Within ML-r²SCAN, melt-quenched amorphous As–Te–Se–S (18 at.% As, 10 at.% Te, 21 at.% Se and 51 at.% S) (remark: a learned potential made the glass) is found to have a static dielectric constant of 10. amorphous As34Ta26Si21Sn19 oxide was studied in ML-r²SCAN (remark: a learned potential made the glass), where its static dielectric constant equals 10.